| Formula | Symmetry | Theory | Volume-specific absorption cross-section σ_abs/V of a small sphere in H₂O (700–1350 nm) [μm²/μm³] |
|---|---|---|---|
| ZrCuPO | P4/nmm | ML-r²SCAN | 3.3 |